ML-DFT (r2SCAN) gives Cr6RhAs (P-3) a real part of the relative permittivity at 633 nm of 4.9.
ML-r2SCAN shifted to the HSE06 gap gives K2B4S7 (P-1) an optical absorption edge at 10 μm⁻¹ (direct transitions only) of 4.16 eV.
ML-DFT (r2SCAN) gives Nd2Co3Ge5 (Ibam) (remark: 4f moments left out) an energy width of the spin-wave spectrum of 374 meV.
ML-DFT (r2SCAN) predicts that WTe7O24 (P-1) has an effective LO phonon energy ħω_LO of 74.6 meV.
ML-r2SCAN+rVV10 predicts that RbAs2F7 (P21/c) has an arithmetic mean of the phonon frequencies of 256 cm^-1.
ML-r2SCAN+rVV10 gives Sc4PtAuSe2 (P2/m) a lowest plasmon energy of 14.2 eV.
ML-DFT (r2SCAN) gives Sc4Zn2Al5 (P2/m) a lowest bare plasma energy over all polarisations of 3.29 eV.
ML-r2SCAN shifted to the HSE06 gap predicts that Na2Cu5Si4O14 (P-1) has an Abbe number of 27.7.
ML-r2SCAN+rVV10 predicts that BaLaSe2F (P4/nmm) has an electron mass m* in the basal (ab) plane of 0.287 m_e.
ML-r2SCAN+rVV10 gives Ca2AgSb (P4/mmm) a lowest bare plasma energy over all polarisations of 1.83 eV.
ML-DFT (r2SCAN) predicts that Ca2InTaO6 (P21/c) has an electron polaron stabilization energy of 187 meV.
ML-r2SCAN+rVV10 gives MgHg2ZnTe4 (I-42m) an elastic modulus of 40.6 GPa.